At the ML-r²SCAN level, K2Rb2SbMoPRu (Pmn21, No. 31) shows an optical dielectric constant calculated with r2SCAN of 7.67.